Surrogate-model predictions

ZrMo₂ (110)/tungsten disulfide (0001) stack | ML-estimated r2SCAN+rVV10 (remark: this method failed a lab check: work of separation) | ideal work of separation (W_sep) 1.66 J/m²
P21/m V2O5(001) on Fddd RuAl2(111) | ML-estimated r2SCAN+rVV10 | ideal work of separation (W_sep) 2.62 J/m²
Cu₃Al (100)/cobalt aluminide (110) stack | ML-estimated r2SCAN+rVV10 | ideal work of separation (W_sep) 3.81 J/m²
lanthanum tristannide (110)/indium oxyfluoride (011) stack | ML-estimated r2SCAN+rVV10 (remark: this method failed a lab check: work of separation) | ideal work of separation (W_sep) 1.64 J/m²
tetragonal hafnium oxide (100)/beryllium fluoride (10-10) stack | ML-estimated r2SCAN+rVV10 | ideal work of separation (W_sep) 1.57 J/m²
nickel subsulfide (10-11)/zinc silicon arsenide (100) stack | ML-estimated r2SCAN+rVV10 (remark: this method failed a lab check: work of separation) | ideal work of separation (W_sep) 0.78 J/m²
tantalum nitride (10-10) [P-62m]/barium orthovanadate (01-12) stack | ML-estimated r2SCAN+rVV10 (remark: this method failed a lab check: work of separation) | ideal work of separation (W_sep) 1.33 J/m²
strontium sulfide (100)/CuRhO₂ (01-12) stack | ML-estimated r2SCAN+rVV10 | ideal work of separation (W_sep) 1.14 J/m²
titanium diboride (10-12)/diyttrium carbide (0001) stack | ML-estimated r2SCAN+rVV10 | ideal work of separation (W_sep) 2.95 J/m²
niobium phosphide (001)/manganese(II) fluoride (110) stack | ML-estimated r2SCAN+rVV10 (remark: this method failed a lab check: work of separation) | ideal work of separation (W_sep) 2.04 J/m²
R-3m Bi(01-12) on Fm-3m Co2FeAl(111) | ML-estimated r2SCAN+rVV10 | ideal work of separation (W_sep) 2.65 J/m²
lanthanum rhodate (001)/cobalt(II,III) oxide (110) stack | ML-estimated r2SCAN+rVV10 | ideal work of separation (W_sep) 2.66 J/m²